# Surrogate-model predictions

Q: What does ML-r²SCAN+rVV10 with HSE06 band edges give for TiN(001) on a SrF<sub>2</sub>(111) substrate?
A: The electron barrier is 1.77 eV.

Task: estimate the ML-r²SCAN+rVV10 with HSE06 band edges result for Al(111) on a BeO(10−10) substrate.
Answer: electron barrier 4.50 eV

Q: What does ML-r²SCAN+rVV10 with HSE06 band edges give for Pt(001) on an Y<sub>2</sub>SiO<sub>5</sub>(−111) substrate?
A: The electron barrier is 3.81 eV.

Q: What does ML-r²SCAN+rVV10 with HSE06 band edges give for Sb(0001) on a SnO(001) substrate?
A: The electron barrier is -0.08 eV.

Q: What does ML-r²SCAN+rVV10 with HSE06 band edges give for Zn(0001) on an YAlO<sub>3</sub>(100) substrate?
A: The electron barrier is 3.03 eV.

Q: What does ML-r²SCAN+rVV10 with HSE06 band edges give for Cr(110) on Sc2Si2O7(111) (thortveitite structure)?
A: The electron barrier is 1.83 eV.

Q: What does ML-r²SCAN+rVV10 with HSE06 band edges give for Ti(0001) on a HfSiO<sub>4</sub>(101) substrate?
A: The electron barrier is 2.50 eV.

Q: What does ML-r²SCAN+rVV10 with HSE06 band edges give for Ir(001) on a CaTiO<sub>3</sub>(100) substrate?
A: The electron barrier is 0.52 eV.

Q: What does ML-r²SCAN+rVV10 with HSE06 band edges give for CuPd(110) on a Ti-terminated CaTiO<sub>3</sub>(010) substrate?
A: The electron barrier is 0.72 eV.

Q: What does ML-r²SCAN+rVV10 with HSE06 band edges give for Au(001) on a LaPO<sub>4</sub>(010) substrate?
A: The electron barrier is 4.28 eV.

Task: estimate the ML-r²SCAN+rVV10 with HSE06 band edges result for Nb(110) on a LaPO<sub>4</sub>(010) substrate.
Answer: electron barrier 2.78 eV

Q: What does ML-r²SCAN+rVV10 with HSE06 band edges give for Os(0001) on a MgTiO<sub>3</sub>(0001) substrate?
A: The electron barrier is 2.14 eV.

Q: What does ML-r²SCAN+rVV10 with HSE06 band edges give for Pd(001) on HfO2(100) (polar orthorhombic hafnia structure)?
A: The electron barrier is 2.47 eV.

Q: What does ML-r²SCAN+rVV10 with HSE06 band edges give for Ag(111) on an Al-terminated LiAlO<sub>2</sub>(101) substrate?
A: The electron barrier is 3.32 eV.

Q: What does ML-r²SCAN+rVV10 with HSE06 band edges give for TiN(001) on Nb2O5(100) (B-type pentoxide structure)?
A: The electron barrier is 0.38 eV.

Task: estimate the ML-r²SCAN+rVV10 with HSE06 band edges result for Pd(111) on a Nb<sub>2</sub>O<sub>5</sub>(100) substrate.
Answer: electron barrier 0.64 eV